Surrogate-model predictions

cubic InAs(110)/antiperovskite Sr<sub>3</sub>BiN(110) junction; ML-estimated r²SCAN+rVV10; work of separation 0.7 J/m²
cubic YH<sub>2</sub>(111)/cubic TiIr<sub>3</sub>(111) junction; ML-estimated r²SCAN+rVV10; work of separation 2.9 J/m²
P4/nmm BiOF(001) on P-4m2 AlInAs2(001) [zincblende (100)]; ML-estimated r²SCAN+rVV10; work of separation 0.4 J/m²
cubic BN(110)/orthorhombic CaTiO<sub>3</sub>(100) junction; ML-estimated r²SCAN+rVV10; work of separation 1.1 J/m²
M'-GdTaO<sub>4</sub>(010)/scheelite-type SrZnF<sub>4</sub>(112) junction; ML-estimated r²SCAN+rVV10; work of separation 1.5 J/m²
P63/mmc C(0001) on R-3m CsICl2(10-11); ML-estimated r²SCAN+rVV10 (remark: this method failed a lab check: work of separation); work of separation 0.2 J/m²
P2/c GdTaO4(001) on R-3m B(11-20); ML-estimated r²SCAN+rVV10; work of separation 1.7 J/m²
orthorhombic InPO<sub>4</sub>(011)/trigonal La<sub>2</sub>O<sub>3</sub>(01-11) junction; ML-estimated r²SCAN+rVV10; work of separation 1.2 J/m²
hexagonal MgB<sub>2</sub>(10-10)/orthorhombic NiSi(001) junction; ML-estimated r²SCAN+rVV10; work of separation 3.2 J/m²
α-Al(100)/orthorhombic Ta<sub>5</sub>B<sub>6</sub>(111) junction; ML-estimated r²SCAN+rVV10; work of separation 3.2 J/m²
tetragonal Na<sub>3</sub>PaF<sub>8</sub>(110)/cubic LiBr(110) junction; ML-estimated r²SCAN+rVV10; work of separation 0.3 J/m²
P4/nmm BiOCl(001) on Pnnm FeAs2(010); ML-estimated r²SCAN+rVV10; work of separation 0.2 J/m²